Estimated by a model fitted to DFT

{"compound": "diamond cubic Si", "space_group": "Fd-3m", "system": "vacancy of Si next to interstitial Cr", "method": "ML-DFT-HSE06", "binding energy (positive if they attract) (v_Si(0) + Cr_i(+1) → v_Si–Cr_i(+1)) [eV]": 2}
{"compound": "rutile SnO2", "space_group": "P42/mnm", "system": "Sc on Sn's site next to W on Sn's site", "method": "ML-predicted DFT-HSE06", "binding energy (positive if they attract) (Fermi level at mid-gap) [eV]": 1.24}
{"compound": "orthorhombic disilicon dinitride oxide", "system": "interstitial vanadium diffusion, q = 0", "method": "estimated DFT-r2SCAN", "migration barrier [eV]": 0.77}
{"compound": "theta-Al2O3", "space_group": "C2/m", "system": "F on O's site next to interstitial Cr", "method": "ML-DFT-HSE06", "binding energy (positive if they attract) (F_O(+1) + Cr_i(+1) → F_O–Cr_i(+2)) [eV]": -0.51}
{"compound": "anatase titanium(IV) oxide", "system": "S–vacancy defect pair (S(O)–V(O))", "method": "ML-DFT-HSE06", "binding energy (positive if they attract) (S_O(+6) + v_O(+2) → S_O–v_O(+8)) [eV]": -0.49}
{"compound": "hafnium zirconate (HfZrO4)", "space_group": "Pc, monoclinic", "system": "Ge–W defect pair (Ge(Hf)–W(Hf)), an ordered alloy", "method": "ML-estimated DFT-HSE06", "binding energy (positive if they attract) (Ge_Hf(-2) + W_Hf(-4) → Ge_Hf–W_Hf(-6)) [eV]": -0.73}
{"compound": "monoclinic gallium sesquioxide", "system": "In–Re defect pair (In(Ga)–Re(Ga))", "method": "surrogate DFT-HSE06", "binding energy (positive if they attract) (In_Ga(0) + Re_Ga(+1) → In_Ga–Re_Ga(+1)) [eV]": 0.01}
{"compound": "monoclinic HfO2", "space_group": "P21/c", "system": "S on O's site next to interstitial C", "method": "surrogate DFT-HSE06", "remark": "shallow levels aren't counted", "transition level above valence band (+2/0) [eV]": 2.97}
{"compound": "SiC", "space_group": "P63mc", "system": "vanadium migration by the interstitial mechanism, 4H, charge 0", "method": "surrogate DFT-HSE06", "migration barrier [eV]": 2.77}
{"compound": "diamond-cubic carbon", "system": "As(i) migration, q = -1", "method": "ML-DFT-r2SCAN", "migration barrier [eV]": 5.13}
{"compound": "beta-Si3N4", "space_group": "P63/m", "system": "Ge on Si's site next to interstitial C", "method": "ML-predicted DFT-HSE06", "remark": "shallow levels aren't counted", "transition level above valence band (-2/-4) [eV]": 5.6}
{"compound": "alpha-calcium difluoride", "system": "O–P defect pair (O(F)–P(F))", "method": "ML-DFT-HSE06", "binding energy (positive if they attract) (Fermi level at mid-gap) [eV]": 1.51}
{"compound": "α-quartz SiO2", "space_group": "P3221", "system": "Be on Si's site next to interstitial F", "method": "ML-DFT-HSE06", "binding energy (positive if they attract) (Be_Si(-1) + F_i(-1) → Be_Si–F_i(-2)) [eV]": 0.03}
{"compound": "zinc blende gallium monoarsenide", "space_group": "F-43m, cubic", "system": "Y–vacancy defect pair (Y(Ga)–V(As))", "method": "ML-DFT-HSE06", "binding energy (positive if they attract) (Fermi level at mid-gap) [eV]": 0.79}
{"compound": "hexagonal gallium mononitride", "system": "Y–vacancy defect pair (Y(Ga)–V(Ga))", "method": "surrogate DFT-HSE06", "remark": "shallow levels aren't counted", "transition level below conduction band (+1/0) [eV]": 2.58}
{"compound": "ordered zinc blende As2GaIn", "system": "B(i) migration, q = -1", "method": "ML-predicted DFT-r2SCAN", "migration barrier [eV]": 1.04}
{"compound": "2H-tungsten(IV) selenide", "system": "defect pair of a Mg substitutional on W and vanadium at an interstitial site", "method": "surrogate DFT-HSE06", "binding energy (positive if they attract) (Mg_W(-1) + vanadium_i(+2) → Mg_W–vanadium_i(+1)) [eV]": 1.61}
{"compound": "monoclinic ZrO2", "space_group": "P21/c", "system": "F on O's site next to interstitial vanadium (V, which isn't a vacancy)", "method": "ML-predicted DFT-HSE06", "binding energy (positive if they attract) (F_O(+1) + vanadium_i(+2) → F_O–vanadium_i(+3)) [eV]": -0.39}
{"compound": "diamond-cubic germanium", "system": "S–K defect pair (S(Ge)–K(i))", "method": "surrogate DFT-HSE06", "binding energy (positive if they attract) (S_Ge(0) + K_i(+1) + e⁻ → S_Ge–K_i(0)) [eV]": 0.7}
{"compound": "zinc blende aluminium arsenide", "system": "Cl–O defect pair (Cl(i)–O(i))", "method": "surrogate DFT-HSE06", "binding energy (positive if they attract) (Cl_i(-1) + O_i(0) → Cl_i–O_i(-1)) [eV]": 0.48}
{"compound": "ZnSe", "space_group": "F-43m", "system": "I migration by the interstitial mechanism, zinc-blende, charge +1", "method": "ML-estimated DFT-HSE06", "migration barrier [eV]": 0.84}
{"compound": "zinc blende GeSi", "system": "As–S defect pair (As(Si)–S(Si)), an ordered alloy", "method": "surrogate DFT-HSE06", "remark": "shallow levels aren't counted", "transition level below conduction band (+1/0) [eV]": 0.08}
{"compound": "wurtzite ZnO", "space_group": "P63mc", "system": "Y on Zn's site next to interstitial vanadium (V, which isn't a vacancy)", "method": "estimated DFT-HSE06", "remark": "shallow levels aren't counted", "transition level above valence band (+1/0) [eV]": 2.52}
{"compound": "cubic Sc2O3", "space_group": "Ia-3", "system": "interstitial Be next to interstitial Cr", "method": "estimated DFT-HSE06", "remark": "shallow levels aren't counted", "transition level above valence band (-1/-2) [eV]": 5.57}